ML-HSE06 predicts that Ce3Hf3IrS4O10 (space group P-1) has a high-frequency dielectric constant ε∞ of 7.46.
ML-HSE06 predicts that rhombohedral Zn3LaAlS6 (space group #167) has a high-frequency dielectric constant ε∞ of 5.54.
ML-r2SCAN predicts that hexagonal NaZnB2O4 (space group #187) has an ε∞ (r2SCAN) of 2.91.
ML-HSE06, on the structure from r2SCAN+U predicts that monoclinic FeAs2O6 (space group #15) has a high-frequency dielectric constant ε∞ of 3.14.
ML-HSE06 gives NiGa2O4 (space group Imma) a high-frequency dielectric constant ε∞ of 3.94.
ML-HSE06 gives triclinic BaV2O2F8 (space group #2) a high-frequency dielectric constant ε∞ of 2.55.
ML-r2SCAN predicts that monoclinic Ca4HoO(BO3)3 (space group #8) has a high-frequency dielectric constant ε∞ of 2.98.
ML-r2SCANh predicts that triclinic TbZr6Fe7O24 (space group #1) has a high-frequency dielectric constant ε∞ of 5.33.